Estimates from a network trained on simulations (not simulated directly).

Task: estimate the ML-r2SCAN+rVV10 with HSE06 band edges result for the interface between CuPd(110) and CeO2(111).
Answer: electron barrier 0.86 eV

Q: What does ML-r2SCAN give for a neutral Tl vacancy defect in Sr3Tl(BO3)3 (R-3) (Tl-rich)?
A: The formation energy is 5.79 eV.